Q: What does ML-r2SCAN+rVV10 give for Bi4Zr3Hf (Pmmn)?
A: The R(650 nm) is 51.8 %.

Task: estimate the ML-r2SCAN result for Pr2Ta3Ni9Ge2Pt (C2/m).
Answer: R(650 nm) 56.0 %

Task: estimate the ML-r2SCAN result for TaC2 (Immm).
Answer: R(650 nm) 51.3 %

Task: estimate the ML-r2SCAN result for RhRu2Au2 (C2/c).
Answer: R(650 nm) 73.3 %

Q: What does ML-r2SCAN give for Hg4Rh3Mn (P4/mmm)?
A: The R(650 nm) is 54.8 %.

Task: estimate the ML-r2SCAN result for SnLa2Te (Cmcm).
Answer: R(650 nm) 37.0 %

Q: What does ML-r2SCAN give for La2Au4Ga3Sn (P-4m2)?
A: The R(650 nm) is 57.0 %.

Task: estimate the ML-r2SCAN result for NpPdBaS3 (P21/m).
Answer: R(650 nm) 25.3 %

Task: estimate the ML-r2SCAN result for TaCe4Se3 (I4/mmm).
Answer: R(650 nm) 46.4 %

Task: estimate the ML-r2SCAN result for La5Rh2Ag2 (Cmce).
Answer: R(650 nm) 57.6 %

Q: What does ML-r2SCAN give for Ga3AlTi12N8 (P-3m1)?
A: The R(650 nm) is 57.5 %.

Q: What does ML-r2SCAN give for Sc3AgO (I4/mcm)?
A: The R(650 nm) is 46.8 %.

Q: What does ML-r2SCAN give for IrAs4Ga (C2/c)?
A: The R(650 nm) is 46.2 %.

Task: estimate the ML-r2SCAN+rVV10 result for PuUNa2Se4 (P2/m).
Answer: R(650 nm) 17.0 %

Task: estimate the ML-r2SCAN result for CaRu4B4 (P42/n).
Answer: R(650 nm) 48.8 %

Q: What does ML-r2SCAN give for Ge4Au3Al (Pmm2)?
A: The R(650 nm) is 62.4 %.